ML estimates for known or invented materials

CuAu(101) on La2O3(0001) (A-type sesquioxide structure) by ML-r²SCAN+rVV10 with HSE06 band edges → n-type barrier height 2.65 eV
WGa2Ca4Ba2O12 (110) (Cmc2_1) by ML-r²SCAN+U+rVV10 → surface energy γ 1.09 J/m2
GdAlO3 (R-3), (11-20) surface, from the bulk band edges by ML-HSE → IP 7.38 eV
a-SiAlTiOxNy (Si:Al:Ti = 48:31:21, O:N = 95:5) by ML-r²SCAN (remark: a learned potential made the glass) → estimated gap with tail states 2.67 eV
Ca21Er8Br18 (Fm-3m) by ML-HSEsol → formation energy -1.24 eV atom⁻¹
BiInRb2 (I4_1cd) by ML-HSE → estimated electronic band gap 0.70 eV
Sn2Sc3La9C8 (Pbam) by ML-r²SCAN → formation energy -0.48 eV atom⁻¹
SiGeTeO6 (P31m) by ML-r²SCAN → conduction-band effective mass 0.77 m0
Sc3CsO5 (Cmcm) by ML-r²SCAN → modulus of rigidity 46.3 GPa
Sb2Te2S (201) (C2/m) by ML-r²SCAN+rVV10 → IP 5.08 eV
GaBO3(10-14) [R-3c] with a Rb2TeCl6(111) [Fm-3m] overlayer by ML-r²SCAN+rVV10 (remark: this method failed a lab check) → ideal work of separation 0.36 J/m2
TaAgO3 (110) (C2/m) by an ML model of the study of adsorption in HSE06 (starting from r²SCAN's structures) → HSE06 adsorption energy of H2O -0.72 eV